Estimated by a model fitted to DFT

hexagonal Be(0001) on an α-SrBr2(100) substrate / ML-estimated r2SCAN+rVV10 (remark: this method failed a lab check: work of separation) / work of separation 0.5 J/m²
orthorhombic PtGe2(101) on a PbFCl-type BaHCl(001) substrate / ML-estimated r2SCAN+rVV10 (remark: this method failed a lab check: work of separation) / work of separation 0.6 J/m²
Pnma CaZrO3(010) on P-43m Cu3TaSe4(100) / ML-estimated r2SCAN+rVV10 / work of separation 1 J/m²
cubic Fe(100) on a hexagonal Pt2Si3(0001) substrate / ML-estimated r2SCAN+rVV10 / work of separation 3.9 J/m²
P4/nmm BaZrN2(001) on P-3m1 MgBe2N2(10-11) / ML-estimated r2SCAN+rVV10 / work of separation 0.6 J/m²
tetragonal NbPd3(112) on a tetragonal Ba2PbO4(110) substrate / ML-estimated r2SCAN+rVV10 (remark: this method failed a lab check: work of separation) / work of separation 2.9 J/m²
cubic MgAu(100) on a monoclinic TaON(11-1) substrate / ML-estimated r2SCAN+rVV10 (remark: this method failed a lab check: work of separation) / work of separation 1.9 J/m²
fcc Rh(111) on an orthorhombic Ca3GeO(121) substrate / ML-estimated r2SCAN+rVV10 (remark: this method failed a lab check: work of separation) / work of separation 1.9 J/m²
monoclinic Ni3Sn4(001) on a cubic InAs(100) substrate / ML-estimated r2SCAN+rVV10 (remark: this method failed a lab check: work of separation) / work of separation 1.6 J/m²
orthorhombic AlO2H(100) on a hexagonal MgTe(10-10) substrate / ML-estimated r2SCAN+rVV10 / work of separation 0.3 J/m²
P21212 Pd7Se4(110) on Pmn21 WTe2(001) / ML-estimated r2SCAN+rVV10 / work of separation 0.9 J/m²
orthorhombic TiSi(110) on a hexagonal TaB2(10-12) substrate / ML-estimated r2SCAN+rVV10 / work of separation 3.1 J/m²
monoclinic Ni5Ge3(100) on a tetragonal BaTiO3(100) substrate / ML-estimated r2SCAN+rVV10 (remark: this method failed a lab check: work of separation) / work of separation 1.8 J/m²
Au(001)/LiTaO3(11−20) interface / ML-estimated r2SCAN+rVV10 (remark: this method failed a lab check: a work of adhesion's change between two substrates) / work of separation 0.7 J/m²
I4/mcm Mo2B(101) on Cmcm ZrSi(010) / ML-estimated r2SCAN+rVV10 / work of separation 3.8 J/m²
CrB-type TaB(010) on a cubic Ar(111) substrate / ML-estimated r2SCAN+rVV10 (remark: this method failed a lab check: work of separation) / work of separation 0.3 J/m²
Ir(111) on Ca-ended CaSnO3(010) (orthorhombic perovskite structure) / ML-estimated r2SCAN+rVV10 (remark: this method failed a lab check: a work of adhesion's change between two substrates) / work of separation 1.2 J/m²
rhombohedral Ni3Se2(01-12) on a cubic LaPd3(111) substrate / ML-estimated r2SCAN+rVV10 / work of separation 1.5 J/m²
orthorhombic CuSbS2(001) on a tetragonal Ba2ZnN2(001) substrate / ML-estimated r2SCAN+rVV10 / work of separation 0.9 J/m²
rhombohedral CuInO2(01-12) on a cubic ZnSe(100) substrate / ML-estimated r2SCAN+rVV10 / work of separation 0.7 J/m²
Pnma SrZnO2(100) on P-3m1 ZrSe2(0001) / ML-estimated r2SCAN+rVV10 / work of separation 0.3 J/m²
C15 NdPt2(110) on a pyroxene-type BiGaO3(001) substrate / ML-estimated r2SCAN+rVV10 (remark: this method failed a lab check: work of separation) / work of separation 2 J/m²
Pm-3m MgAu(100) on Cmcm ZrSi2(021) / ML-estimated r2SCAN+rVV10 / work of separation 2.2 J/m²
β-Ta2N(0001) on a TiSi2-type RuAl2(001) substrate / ML-estimated r2SCAN+rVV10 (remark: this method failed a lab check: work of separation) / work of separation 4.4 J/m²
P6/mmm ThIr5(0001) on Pm-3m NbRh3(111) / ML-estimated r2SCAN+rVV10 / work of separation 5.4 J/m²
P6/mmm AlB2(0001) on I4/mmm MoSi2(101) / ML-estimated r2SCAN+rVV10 / work of separation 2.8 J/m²
bcc W(111) on a cubic TiW(111) [bcc (111)] substrate / ML-estimated r2SCAN+rVV10 / work of separation 8 J/m²
cubic Fe3O4(100) on a CrB-type NiB(010) substrate / ML-estimated r2SCAN+rVV10 / work of separation 2.2 J/m²
cubic LaPd3(100) on a tetragonal BaTiO3(110) substrate / ML-estimated r2SCAN+rVV10 (remark: this method failed a lab check: work of separation) / work of separation 1.3 J/m²
AgMg(110)/Al-terminated Ti2AlC(0001) interface / ML-estimated r2SCAN+rVV10 (remark: this method has passed no lab check, and failed one on pairs that react) / work of separation 2.2 J/m²
Pnma IrGe(001) on I4/mmm Ba2SnO4(001) / ML-estimated r2SCAN+rVV10 (remark: this method failed a lab check: work of separation) / work of separation 0.9 J/m²
orthorhombic SrSi6N8(110) on a fluorite CaF2(110) substrate / ML-estimated r2SCAN+rVV10 / work of separation 1 J/m²